HoCa2NbO6 (space group No. 4)
functional: ML-r2SCAN
formation energy: -3.42 eV/atom

Sr2In2O5 (space group No. 46)
functional: ML-r2SCAN
formation energy: -2.34 eV/atom

Co3BeGe4 (space group No. 229)
functional: ML-PBEsol
formation energy: -0.08 eV/atom

GeSb2Se7 (space group No. 166)
functional: ML-r2SCAN+rVV10
formation energy: -0.09 eV/atom